Output of a DFT surrogate for possibly hypothetical materials:

| formula | symmetry | theory | remark | result |
|---|---|---|---|---|
| amorphous Zr74La26 oxynitride with 22% N | - | ML-r2SCAN+rVV10 | a learned potential made the glass | mean bond length 2.25 Å |
| ZrCo3Al2 | P4/mmm | ML-DFT-r2SCAN | - | absorption of a small sphere in water (700 to 1350 nm) 5.4 μm²/μm³ |
| Ba3Ca2La3Cd4Se12 | P2/m | ML-r2SCAN+rVV10 | - | sunlight absorbed by an opaque piece 79 % |
| MgGa2SiO6 | R3 | ML-DFT-r2SCAN | - | highest polar longitudinal frequency 836 cm-1 |
| KCaBiBr6 | P-31c | ML-r2SCAN+rVV10 | - | cohesive energy with spin-orbit coupling 3.0 eV/atom |
| Mg2ZnIn4Ga | C2/m | ML-DFT-r2SCAN | - | unscreened plasma energy of free electrons 7.8 eV |
| Hf6Pd7Bi16 | Fm-3m | ML-DFT-r2SCAN | - | Debye temperature of the mean phonon frequency 171 K |
| amorphous Si57Ti33Zr10 oxide | - | ML-r2SCAN+rVV10 | a learned potential made the glass | mean coordination of the cations 4.5 |